Task: estimate the ML-r2SCAN meta-GGA result for In2La2Rh5 [P4/mmm].
Answer: formation energy with spin-orbit coupling -0.57 eV/atom

Task: estimate the ML-r2SCAN meta-GGA result for MgBeO2 [Pna21].
Answer: largest longitudinal g 110 mV m/N

Q: What does ML-r²SCAN+rVV10 give for BLa4N2Sb2 [C2/m]?
A: The colour CIELAB (L*) is 65.0.

Task: estimate the ML-r²SCAN+rVV10 result for ordered Ba0.5Ca0.5Te [P4/mmm].
Answer: cohesive energy 4.27 eV/atom